Calculated results with some random noise added

corundum (Al2O3), nearest-neighbor pair of magnesium in place of one aluminum atom and a C_Al substitution / approximate HSE06 / thermodynamic +2/+1 level above the valence band 1 eV
4H-SiC [P63mc], substitutional oxygen on the carbon sublattice beside oxygen at a carbon site / approximate HSE06 / binding energy (positive if they attract) (between neutral defects) 1.24 eV
monoclinic HfO2, +5 state of interstitially diffusing P / approximate HSE06 / migration enthalpy (within the (1 0 0) plane) 1.98 eV
β-Si3N4, complex of Ti replacing a Si atom and a N vacancy / approximate HSE06 / binding energy (positive if they attract) (between neutral defects) 1.96 eV
monoclinic ZrO2 [P21/c], Ca atom occupying a Zr site beside a Ca_Zr substitution / approximate HSE06 (remark: the host may rearrange around Ca_Zr–Ca_Zr(-1); the host may rearrange around Ca_Zr–Ca_Zr(-2)) / E(-1/-2) − E_VBM 1.46 eV
bulk 2H-WSe2, complex of substitutional Cl on the Se sublattice and a Mo_W substitution / approximate HSE06 / defect-pair binding energy for Cl_Se(+1) + Mo_W(0) → Cl_Se–Mo_W(+1) 0.28 eV
wurtzite GaN [P63mc], one Mn atom in place of a host Ga atom immediately neighbouring the Si_Ga substitutional defect / approximate HSE06 / fixed-charge binding energy for Mn_Ga(0) + Si_Ga(+1) → Mn_Ga–Si_Ga(+1) 0 eV
hexagonal La2O3, In atom at an interstitial site, q = +3 / approximate HSE06 (remark: The lowest form's or the saddle's largest moves, in the smaller cell and then in HSE06, add up to over 0.8 Å, so HSE06's value is less sure) / migration barrier (within the (0 0 1) plane) 1.19 eV
InP, Cr_int in charge state +1, zinc-blende, unpaired electrons: 5 / approximate r2SCAN / migration barrier (in all three dimensions) 0.61 eV
α-quartz SiO2 [P3221], nearest-neighbour pair of Zr substituting for Si and interstitial Cu / approximate HSE06 / binding energy for Zr_Si(0) + Cu_i(+2) → Zr_Si–Cu_i(+2) 0.08 eV
zinc-blende GaAs, complex of a Se atom occupying an As site and the As vacancy / approximate HSE06 (remark: Se_As–v_As can rearrange into a lower defect; v_As can rearrange into a lower defect) / binding energy associated with Se_As(+1) + v_As(+1) → Se_As–v_As(+2) 0.08 eV
Hf0.5Zr0.5O2 in hafnia's polar orthorhombic form, with Hf and Zr in alternate (001) planes, nearest-neighbour configuration of substitutional Sc on the Hf site and the V_O defect / approximate HSE06 / E(+1/0) − E_VBM 3.74 eV
diamond cubic Si [Fd-3m], Au at a Si site paired with a Ge atom occupying a Si site / approximate HSE06 (remark: at or just beyond a band edge in HSE06) / transition level for +2/+1 relative to the VBM -0.03 eV
bulk hexagonal BN, vacant N site beside B substituting for N / approximate HSE06 / fixed-charge binding energy (q = 0) 1.73 eV
rhombohedral LaAlO3 [R-3c], nearest-neighbour configuration of interstitial H and Ca substituting for La / approximate HSE06 / thermodynamic 0/-2 level above the valence band 4.72 eV
β-Ga2O3, Sn_Ga–V_Ga complex [-2] / approximate HSE06 (remark: r2SCAN's barrier changed by -0.33 eV from the smaller supercell to the larger, so it may not be converged in the cell's size) / long-range migration barrier (along [0 1 0]) 2.76 eV
diamond-cubic Ge [Fd-3m], complex of substitutional Bi on the Ge site and P at a site normally held by Ge at nearest-neighbour separation / approximate HSE06 / fixed-charge binding energy for Bi_Ge(+1) + P_Ge(+1) + 2 e⁻ → Bi_Ge–P_Ge(0) 0.97 eV
diamond, Be_C-Ge_C pair / approximate HSE06 / fixed-charge binding energy for Be_C(-1) + Ge_C(0) → Be_C–Ge_C(-1) 0.5 eV
YOF, Sb interstitial, q = -1, rhombohedral / approximate HSE06 (remark: In r2SCAN the search met a form with two or more host atoms on other elements' sites, 1.8 eV under the path's top) / migration barrier (within the (0 0 1) plane) 1.61 eV